Estimates from a network trained on simulations for real and hypothetical materials.

[ML-r2SCAN+rVV10] film of CuScO2(10-10) on hexagonal NbTe2(0001) (remark: this method failed a lab check): work of separation = 0.41 J/m²